Surrogate-model predictions for known or invented materials

We ran ML-r²SCAN+rVV10 on YHfSb (I4/mmm, No. 139) and found that its states at Fermi level is 0.88 per eV per atom.

We ran ML-r²SCAN+rVV10 on Rb6Ag3N2 (P321, No. 150) and found that its states at Fermi level is 0.301 per eV per atom.

We ran ML-PBEsol on Sc8N5F3 (P-4m2, No. 115) and found that its states at Fermi level is 0.316 per eV per atom.

When MnZn (R-3c) is calculated with ML-r²SCAN, the states at Fermi level is 0.472 per eV per atom.